Formula  Theory  Unrelaxed separation energy per unit area [J/m²]
single-layer WSe2 supported on Cu (111)  ML-r²SCAN+rVV10  0.78
monolayer GeS on Rh(111)  ML-r²SCAN+rVV10  2.50